Tb2InGe [Pbcm] by ML-r²SCAN+rVV10 → formation enthalpy -0.83 eV atom⁻¹